Rough figures, taken from calculations and perturbed at random.

The approximate HSE06 prediction for the 3D migration energy barrier E_m of nickel diffusing interstitially in GaAs (net charge 0) is 0.7 eV.
Evaluating the 3D migration energy barrier E_m for chlorine diffusing interstitially in cuprite Cu2O (Pn-3m, singly negative) (remark: The lowest form's or the saddle's largest moves, in the smaller cell and then in HSE06, add up to over 0.8 Å, so HSE06's value is less sure) with approximate r²SCAN gives about 0.8 eV.
The predicted 3D migration energy barrier E_m for vacancy-assisted diffusion of substitutional indium on cobalt sites in hcp Co (P6_3/mmc), using approximate r²SCAN, is about 0.6 eV.
Note that the approximate r²SCAN 3D migration energy barrier E_m for Ni migration by the interstitial mechanism in Sc2O3 (Ia-3, bixbyite, charge +2, unpaired electrons: 2) is 1.53 eV.
Property: 3D migration energy barrier E_m; system: vacancy-assisted diffusion of substitutional chlorine on oxygen sites in tetragonal SrTiO3 (I4/mcm, triply positive) (remark: The guest and the vacancy have formal charges of one sign, so they may repel, and be kept together only by the definition); approximate HSE06 value: 0.86 eV.
With the approximate r²SCAN functional, the 3D migration energy barrier E_m for Co migration by the interstitial mechanism in MgO (Fm-3m, rock-salt, charge 0, unpaired electrons: 1) works out to about 0.6 eV.
At the approximate HSE06 level, the 3D migration energy barrier E_m for Sn migration by the interstitial mechanism in GaAs (F-43m, zinc-blende, charge 0) (remark: The lowest form's or the saddle's largest moves, in the smaller cell and then in HSE06, add up to over 0.8 Å, so HSE06's value is less sure) is 0.55 eV.
We consider F migration by the vacancy mechanism in ZnO (P63mc, wurtzite, on O's site, paired with a vacancy of O, charge +1), for which the approximate r²SCAN migration barrier within the (0 0 1) plane is about 2.43 eV.
Based on approximate HSE06, the migration barrier within the (0 0 1) plane for titanium diffusing interstitially in bulk 2H-WSe2 (P6_3/mmc, doubly positive, unpaired electrons: 2) (remark: r2SCAN's barrier changed by -0.13 eV from the smaller supercell to the larger, so it may not be converged in the cell's size) is estimated at about 0.85 eV.
The predicted migration barrier within the (0 0 1) plane for lanthanum diffusing interstitially in GaN (triply positive) (remark: In r2SCAN a form with the displaced host atom further from the guest, or the host further rearranged, lies up to 0.8 eV below the lowest compact form), using approximate r²SCAN, is about 0.79 eV.
For lanthanum diffusing interstitially in zinc-blende BAs (F-43m, triply positive) (remark: r2SCAN's barrier changed by -0.31 eV from the smaller supercell to the larger, so it may not be converged in the cell's size; The final single points moved r2SCAN's barrier by +0.19 eV, so it depends on the k-points, or on which electronic state a run finds), the approximate HSE06 3D migration energy barrier E_m is 1.93 eV.
The approximate r²SCAN number for the migration energy along [0 0 1] of Cr migration by the interstitial mechanism in Si2N2O (Cmc21, orthorhombic, charge +2, unpaired electrons: 4) is 0.09 eV.
Q: What is the approximate r²SCAN 3D migration energy barrier E_m for tin diffusing interstitially in garnet Y3Al5O12 (Ia-3d, doubly positive)? A: about 0.87 eV.
The approximate r²SCAN value of the 3D migration energy barrier E_m for Ga migration by the interstitial mechanism in BN (F-43m, zinc-blende, charge +1) is 5.1 eV.
Question: For chlorine diffusing interstitially in tetragonal SnO (P4/nmm, singly positive), what is the migration barrier within the (0 0 1) plane in approximate HSE06? Answer: about 1.23 eV.
